# Predictions of a model fitted to DFT for possibly hypothetical materials

At the ML-r²SCAN level, the (101) surface of CsBa2Sr2Ca2H5Se4 (I4/mmm) shows a surface energy per unit area of 0.48 J m⁻².
At the ML-HSE06 level, Pb12H8N4NiO2 (P21/c) shows an estimated band-gap energy of 1.03 eV.
At the ML-r²SCAN level, a (100)-oriented tetragonal Ca₁₄CdZnO₁₆ surface (P4/mmm, No. 123) shows a surface energy per unit area of 0.74 J m⁻².
At the ML-DD-RSH-CAM level, iron at the scandium position in orthorhombic BaCuScTe₂Se (Cmcm, No. 63) (remark: further charges may be stable) shows an acceptor ionization energy (0/-1) of 0.20 eV.
According to ML-r²SCAN+rVV10, monoclinic C₃H₄Cl₂CuN₂S (P2₁/c, No. 14) has an effective mass of electrons of 18.2 m0.
According to ML-r²SCAN+rVV10, Fm-3m Fe3Si(110) on P63/mmc Ti(0001), fit 4 (remark: this method failed a lab check) has an interfacial work of separation of 4.84 J m⁻².
At the ML-r²SCAN+rVV10 with HSE06 band edges level, P63/mmc Ti2GaN(0001) on C2/c Al2Ge2O7(11-1), fit 2 (remark: this method failed a lab check) shows an n-type barrier height of 0.72 eV.
At the ML-r²SCAN+rVV10 level, orthorhombic RbAgH₂Cl₄ (I222, No. 23) shows a hole effective mass mh* of 4.3 m0.
According to ML-r²SCAN+rVV10 with HSE06 band edges, carbon at the oxygen position in orthorhombic Ba(OH)I (Pnma, No. 62) (remark: further charges may be stable) has an acceptor ionization energy (0/-1) of 3.75 eV.
According to ML-r²SCAN, trigonal CaNiAs (P3̄m1, No. 164) has a rigidity modulus of 34.9 GPa.
At the ML-HSE06 level, ZnSiTeO6 (P312) shows an estimated band-gap energy of 4.57 eV.
According to ML-r²SCAN, N2CdGe (Fm-3m) (temperature: 300) has a Tr(κL)/3 of the isotopically pure material at 300 K (BTE, r2SCAN functional) of 9.9 W/(m·K).
According to ML-r²SCAN, CuTiGeTe4 (I-4) has a Tr(κL)/3 of the isotopically pure material at 300 K (BTE, r2SCAN functional) of 1.75 W/(m·K).
At the ML-r²SCAN level, a (102)-oriented tetragonal La₈Si surface (I4/mmm, No. 139) shows a work function Φ of 2.90 eV.
According to ML-r²SCAN, Ac5Si3 (I4/mcm) has an estimated band-gap energy of 0.00 eV.
At the ML-r²SCAN+rVV10 with HSE06 band edges level, I4/mmm Sr4As2O(001) on P42/mnm Bi2MgO6(100) shows a valence band step from Bi₂MgO₆ to Sr₄As₂O of 1.73 eV.
According to ML-r²SCAN+rVV10 with HSE06 band edges, monolayer MoSSe (S side down) on Au(110) (remark: this method failed a lab check) has an n-type barrier height of 0.38 eV.
At the ML-r²SCAN level, orthorhombic Mg₆PdPt₅ (Cmmm, No. 65) shows an enthalpy of formation of -0.88 eV per atom.
According to ML-r²SCAN with HSE06 band edges, the Rh₂Si/ZnO(101̄0) contact (remark: this method failed a lab check) has an n-type barrier height of -0.06 eV.
At the ML-r²SCAN+rVV10 level, Bi₂S₃ (2L) (remark: this method failed a lab check) shows a work of adhesion of 0.271 J m⁻².
According to ML-HSE06, orthorhombic BaRa₃Pb₄O₁₂ (Amm2, No. 38) has an estimated band-gap energy of 0.58 eV.
According to ML-r²SCAN, averaged at 300 K, over all directions, LiHgVO4 (Pmn21) has an average effective mass of holes of 2.72 m0.
At the ML-r²SCAN level, Ti2W5Sc6 (R-3m) shows a rigidity modulus of 51 GPa.
At the ML-r²SCAN+rVV10 level, PdTe(101̄0) on CaCd₂P₂(0001) (remark: this method failed a lab check) shows an interfacial work of separation of 0.68 J m⁻².